ML-r2SCAN with HSE06 band edges predicts that the ZrZn2/CdSe(000-1) interface (remark: this method failed a lab check) has an electron barrier of 0.1 eV.
ML-r2SCAN+rVV10 with HSE06 band edges gives the P63/mmc Tl(0001)/Pmc21 AlGaN2(110) [wurtzite (10-10)] interface (remark: this method failed a lab check) an electron barrier of 2.0 eV.